Surrogate-model predictions

P63/mmc AlTi4N3(0001) on R-3 MnTiO3(0001)
functional: surrogate r²SCAN+rVV10
remark: this method failed a lab check: work of separation
W_sep: 3.45 J m⁻²

Hf(0001) on YAlO₃(010)
functional: surrogate r²SCAN+rVV10
remark: this method failed a lab check: a work of adhesion's change between two substrates
W_sep: 3.17 J m⁻²

Ta(100) (Im3̄m)/TiSb₂(101) (I4/mcm) stack
functional: surrogate r²SCAN+rVV10
W_sep: 3.28 J m⁻²

Cu₆Sn₅(110) (C2/c)/ZrAl₃(001) (I4/mmm) stack
functional: surrogate r²SCAN+rVV10
W_sep: 2.36 J m⁻²

Gd₂BiO₂(103) (I4/mmm)/Ni₂Ge(101) (Pnma) stack
functional: surrogate r²SCAN+rVV10
W_sep: 1.5 J m⁻²

CaTi₂O₄(001) (Cmcm)/CsCl(110) (Pm3̄m) stack
functional: surrogate r²SCAN+rVV10
remark: this method failed a lab check: work of separation
W_sep: 0.57 J m⁻²

NbC(100) (Fm3̄m)/YCu₅(0001) (P6/mmm) stack
functional: surrogate r²SCAN+rVV10
W_sep: 2.51 J m⁻²

Rh(111) (Fm3̄m)/AuSn(101̄0) (P6₃/mmc) stack
functional: surrogate r²SCAN+rVV10
W_sep: 2.62 J m⁻²

Zr₅Ge₃(0001) (P6₃/mcm)/GaAs(111)B (F4̄3m) stack
functional: surrogate r²SCAN+rVV10
remark: this method failed a lab check: work of separation
W_sep: 2.59 J m⁻²

Ba₃SiO₅(112) (I4/mcm)/K₂Se₃(100) (Cmc2₁) stack
functional: surrogate r²SCAN+rVV10
W_sep: 0.37 J m⁻²

MgAl₂Se₄(0001) (R3̄m)/Mg₂Si(111) (Fm3̄m) stack
functional: surrogate r²SCAN+rVV10
W_sep: 0.29 J m⁻²

Na(100) (Im3̄m)/Ba₂ZnO₃(001) (C2/c) stack
functional: surrogate r²SCAN+rVV10
remark: this method failed a lab check: work of separation
W_sep: 0.59 J m⁻²

Fm-3m Rh(110) on Pm-3m MgPd(100)
functional: surrogate r²SCAN+rVV10
W_sep: 3.35 J m⁻²

NbP(001) (I4₁md)/Mg(101̄1) (P6₃/mmc) stack
functional: surrogate r²SCAN+rVV10
W_sep: 2.83 J m⁻²

Fm-3m PbF2(110) on I-42d CdGeAs2(110)
functional: surrogate r²SCAN+rVV10
W_sep: 0.66 J m⁻²

V₃B₄(001) (Immm)/Y₂BiO₂(101) (I4/mmm) stack
functional: surrogate r²SCAN+rVV10
W_sep: 2.11 J m⁻²

Ta(111) (Im3̄m)/Ni₂B(110) (I4/mcm) stack
functional: surrogate r²SCAN+rVV10
W_sep: 5 J m⁻²

PdSb₂(111) (Pa3̄)/SrSi₆N₈(010) (Imm2) stack
functional: surrogate r²SCAN+rVV10
remark: this method failed a lab check: work of separation
W_sep: 1.64 J m⁻²

P4/mmm CuAu(001) on I4/mcm Hf2Si(211)
functional: surrogate r²SCAN+rVV10
W_sep: 3.79 J m⁻²

I4/mcm Ta2B(101) on P6/mmm VB2(10-12)
functional: surrogate r²SCAN+rVV10
W_sep: 4.78 J m⁻²

K(110) on Si-terminated Ti₃SiC₂(0001)
functional: surrogate r²SCAN+rVV10
remark: this method has passed no lab check, and failed one on pairs that react
W_sep: 1.24 J m⁻²

PtSe₂(0001) (P3̄m1)/ZnSe(110) (F4̄3m) stack
functional: surrogate r²SCAN+rVV10
remark: this method failed a lab check: work of separation
W_sep: 0.27 J m⁻²

I4/mmm WSi2(101) on P63/mmc NiAs(10-11)
functional: surrogate r²SCAN+rVV10
W_sep: 2.6 J m⁻²

Hf(0001) (P6₃/mmc)/RuAl(110) (Pm3̄m) stack
functional: surrogate r²SCAN+rVV10
W_sep: 4.81 J m⁻²